Surrogate-model predictions

When Ce(111) on BN(0001) (layered boron nitride type) is calculated with ML-r2SCAN+rVV10 (remark: this method failed its lab check), the W_sep is 0.33 J m⁻².

When C2/m CuAl(10-1) on Fm-3m BaO(100) is calculated with ML-r2SCAN+rVV10 (remark: this method failed a lab check: work of separation), the W_sep is 1.77 J m⁻².

We ran ML-r2SCAN+rVV10 on a film of NiS(10-11) [R3m] on WC(11-20) [P-6m2] and found that its W_sep is 3.34 J m⁻².

When Fm-3m ZrC(100) on P42/mnm TiO2(100) is calculated with ML-r2SCAN+rVV10 (remark: this method failed a lab check: work of separation), the W_sep is 0.81 J m⁻².

When a film of AgGaSe2(101) [I-42d] on RuSe2(100) [Pa-3] is calculated with ML-r2SCAN+rVV10, the W_sep is 0.75 J m⁻².

We ran ML-r2SCAN+rVV10 on a film of Be(0001) [P6_3/mmc] on ScAl3(110) [Pm-3m] and found that its W_sep is 2.41 J m⁻².

When Pm-3m MgAg(110) on P6222 NbSi2(10-10) is calculated with ML-r2SCAN+rVV10, the W_sep is 2.18 J m⁻².

We ran ML-r2SCAN+rVV10 on R3m CsGeI3(11-20) on Imma Zn2SnO4(010) [spinel (110)] and found that its W_sep is 0.49 J m⁻².

We ran ML-r2SCAN+rVV10 on a film of Co2MnAl(111) [Fm-3m] on ZrIr3(100) [Pm-3m] and found that its W_sep is 5.7 J m⁻².

When Fm-3m AcH2(110) on I-42d CdSiAs2(101) is calculated with ML-r2SCAN+rVV10 (remark: this method failed a lab check: work of separation), the W_sep is 1.53 J m⁻².

We ran ML-r2SCAN+rVV10 on Ca(001) on B-terminated CuAl2-structured Ta2B(001) (remark: this method has passed no lab check, and failed one on pairs that react) and found that its W_sep is 2.33 J m⁻².

When a film of Sr2Si(100) [Pnma] on HfO2(100) [Pca2_1] is calculated with ML-r2SCAN+rVV10, the W_sep is 0.99 J m⁻².

We ran ML-r2SCAN+rVV10 on a film of HoTl(111) [Pm-3m] on TiC(100) [Fm-3m] and found that its W_sep is 2 J m⁻².

We ran ML-r2SCAN+rVV10 on Ba(110) on wolframite-structured MgWO4(−111) (remark: this method failed a lab check: a work of adhesion's change between two substrates) and found that its W_sep is 1.33 J m⁻².

When a film of Pd3Sn(100) [Pm-3m] on MgO(100) [Fm-3m] is calculated with ML-r2SCAN+rVV10 (remark: this method failed a lab check: work of separation), the W_sep is 1.41 J m⁻².

We ran ML-r2SCAN+rVV10 on a film of MoO2(001) [P4_2/mnm] on Sr2Ge(100) [Pnma] (remark: this method failed a lab check: work of separation) and found that its W_sep is 1.65 J m⁻².

When a film of FePd(101) [P4/mmm] on HfH2(101) [I4/mmm] is calculated with ML-r2SCAN+rVV10, the W_sep is 2.92 J m⁻².

When a film of La2O2S(01-11) [P-3m1] on ZnSiN2(100) [Pna2_1] is calculated with ML-r2SCAN+rVV10, the W_sep is 1.62 J m⁻².

We ran ML-r2SCAN+rVV10 on a film of TiTc(110) [Pm-3m] on Zn2PN3(100) [Cmc2_1] (remark: this method failed a lab check: work of separation) and found that its W_sep is 2.24 J m⁻².

When Im-3m Nb(100) on R-3m HgIn(01-12) is calculated with ML-r2SCAN+rVV10, the W_sep is 2.62 J m⁻².

When a film of ScGe(010) [Cmcm] on V3Sb(110) [Pm-3n] is calculated with ML-r2SCAN+rVV10, the W_sep is 3.43 J m⁻².

When a film of La2BiO2(101) [I4/mmm] on PrCd(100) [Pm-3m] is calculated with ML-r2SCAN+rVV10, the W_sep is 2.02 J m⁻².

We ran ML-r2SCAN+rVV10 on a film of SrMg(111) [Pm-3m] on ScNbO4(110) [P2/c] (remark: this method failed a lab check: work of separation) and found that its W_sep is 1.43 J m⁻².

When a film of RuAl(110) [Pm-3m] on CaCd2As2(0001) [P-3m1] is calculated with ML-r2SCAN+rVV10 (remark: this method failed a lab check: work of separation), the W_sep is 1.75 J m⁻².